Estimates for ideal, clean interfaces

crystal, method, remark, work of separation [J/m²]
Ta(111) (Im-3m) on top of YMg(111) (Pm-3m), ML-r²SCAN+rVV10, -, 3.02
ThIr5(10-10) (P6/mmm) on top of V2C(111) (Pbcn), ML-r²SCAN+rVV10, -, 5.07
Pd(100) (Fm-3m) on top of Ni3Se2(10-11) (R32), ML-r²SCAN+rVV10, -, 2.35
C2/m Sr2Ru3O10(10-1) on P4/nmm ZrS(001), ML-r²SCAN+rVV10, -, 2.54
Cu2CdSnTe4(101) (I-42m) on top of RbTmO2(10-14) (R-3m), ML-r²SCAN+rVV10, -, 0.55
Na(110) on WSi-ended W5Si3(110) (W5Si3 structure), ML-r²SCAN+rVV10, "this method has passed no lab check, and failed one on pairs that react", 1.5
TiSi2(010) (Fddd) on top of V2AlC(0001) (P6_3/mmc), ML-r²SCAN+rVV10, -, 4.92
Ti2AlC(0001) (P6_3/mmc) on top of Ni3B(011) (Pnma), ML-r²SCAN+rVV10, -, 5.1
TaAs(001) (I4_1md) on top of BaCu2O2(001) (I4_1/amd), ML-r²SCAN+rVV10, this method failed a lab check: work of separation, 0.91
Mg2Si(110) (Fm-3m) on top of ZrO2(100) (P4_2/nmc), ML-r²SCAN+rVV10, -, 1.39
TiSe2(0001) (P-3m1) on top of MgF2(100) (P4_2/mnm), ML-r²SCAN+rVV10, this method failed a lab check: work of separation, 0.21
HfSi2(021) (Cmcm) on top of Ag2BaSnSe4(010) (I222), ML-r²SCAN+rVV10, this method failed a lab check: work of separation, 1.11